formula, functional, remark, Schottky barrier height for electrons [eV]
monolayer PtTe2 on NbC(100), ML-r2SCAN+rVV10 with HSE06 band edges, this method failed a lab check, 0.50
Pt3Sn (111) contact to monolayer molybdenum diselenide, ML-r2SCAN+rVV10 with HSE06 band edges, this method failed a lab check, 0.82